Learned estimates of DFT results for real and hypothetical materials:

We ran ML-DFT (r2SCAN) on MgAl2Zn4Cu16Sn3 [P6322] and found that its R(450 nm) is 65.1 %.